Output of a DFT surrogate for materials that may not exist (not first-principles results):

Task: estimate the ML-r2SCAN+rVV10 result for amorphous Si60Zn40 oxide (remark: a learned potential made the glass).
Answer: Young's modulus 66 GPa